According to ML-r²SCAN, V3Ir on InP(110) has an interfacial energy per unit area (γ_int) of 1.02 J/m2.
At the ML-r2SCAN+rVV10 level, monoclinic Pt₅Se₄(001) on top of rhombohedral LaAlO₃(0001) (remark: this method failed a lab check) shows a work of separation of 0.69 J/m2.
According to ML-RPBE, the (10-10) surface of HgMoN2 (P63/mmc) has a RPBE-calculated carbon adsorption energy ΔE_C* of 2.85 eV.
At the ML-r2SCAN+rVV10, quasi-harmonic to first order level, Tl3YBi2Se6 (P-1) shows an average linear CTE at room temperature (r2SCAN) of 16.9 ppm/K.